Surrogate-model predictions

[ML-estimated r2SCAN+rVV10] orthorhombic NiSi(111)/fcc Au(110) junction: work of separation W_sep = 2.7 J m⁻²
[ML-estimated r2SCAN+rVV10] hexagonal Hf(0001)/tetragonal MoSi2(001) junction: work of separation W_sep = 4.4 J m⁻²
[ML-estimated r2SCAN+rVV10] cubic RbCl(100)/monoclinic TaON(11-1) junction: work of separation W_sep = 0.4 J m⁻²
[ML-estimated r2SCAN+rVV10] Pm-3m Sc3InN(100) on F-43m InP(110) (remark: this method failed a lab check: work of separation): work of separation W_sep = 1.9 J m⁻²